Learned estimates of DFT results for possibly hypothetical materials (not simulated directly):

the W₅Si₃/BAs(001) metal-semiconductor junction was studied in ML-r2SCAN with HSE06 band edges (remark: this method failed a lab check), where its electron barrier height equals 1.32 eV.